compound; method; remark; eWF [eV]
OsAl on amorphous HfO2 with 2 O/nm² between them; ML-r2SCAN; "a learned potential made the glass; this method failed a lab check"; 4.1
a-Al2O3/Mo3Mg interface; ML-r2SCAN; "a learned potential made the glass; this method failed a lab check"; 3.5
crystalline Ni3Ru on amorphous HfSiO4; ML-r2SCAN; "a learned potential made the glass; this method failed a lab check"; 4.9
Y3Al on amorphous Al2O3; ML-r2SCAN; "a learned potential made the glass; this method failed a lab check"; 3.4
a-ZrO2/V3Pt interface; ML-r2SCAN; "a learned potential made the glass; this method failed a lab check"; 4.1
crystalline Nb3TiN4 on amorphous Al2O3 with 4.5 O/nm² between them; ML-r2SCAN; "a learned potential made the glass; this method failed a lab check"; 5.3
a-ZrO2/NbNi interface; ML-r2SCAN; "a learned potential made the glass; this method failed a lab check"; 4.0
a-HfO2/Co3Ta interface; ML-r2SCAN; "a learned potential made the glass; this method failed a lab check"; 4.1
a-ZrO2/crystalline AuTiC2 interface; ML-r2SCAN; "a learned potential made the glass; this method failed a lab check"; 4.2
a-Al2O3/Ga interface, with 7 interfacial O atoms per nm²; ML-r2SCAN; "a learned potential made the glass; this method failed a lab check"; 4.8
a-HfO2/largely disordered CdPt interface; ML-r2SCAN; "a learned potential made the glass; this method failed a lab check"; 4.5
a-HfO2/crystalline Zr3ReN4 interface; ML-r2SCAN; "a learned potential made the glass; this method failed a lab check"; 4.0